# Predictions of a model fitted to DFT for materials that may not exist (not first-principles results)

Within ML-HSE06, a lithium-on-zinc substitution (LiZn) in orthorhombic ZnTa2N4 [Pnma] (remark: further charges may be stable) is found to have a transition level above valence band (0/-1) of 0.0 eV.

Within ML-r2SCAN with HSE06 band edges, interstitial H in Sr5V3O12F [P63/m] (remark: further charges may be stable) is found to have a transition level above valence band (0/-1) of 4.8 eV.

In on Ge's site in Ca3Ge4 [P63/m] was studied in ML-HSE06 (remark: further charges may be stable), where its transition level above valence band (0/-1) equals 0.4 eV.

The (11-20) surface plane of trigonal Cd2TeS [P3m1] (from the bulk band edges) was studied in ML-HSE06, where its ionization potential equals 5.6 eV.

Fluorine in an interstitial position (F_i) in tetragonal Bi3O2S3 [I4/mmm] was studied in an ML model of the study of a defect (r2SCAN+rVV10, against HSE06's band edges) (remark: further charges may be stable), where its defect's formation energy in mid-gap, under the growth that favours it equals 0.9 eV.

A neutral tellurium vacancy (VTe) in monoclinic Y6C2TeSe3 [C2/m] (μ_Te at the Te-rich limit) was studied in ML-r2SCAN, where its defect formation energy equals 3.7 eV.

monoclinic BiCaSe2Cl [C2/m] was studied in ML-HSE06, where its predicted band gap equals 2.2 eV.

Within ML-r2SCAN, the WRh3/diamond (100) interface is found to have an interface energy of 4.3 J/m².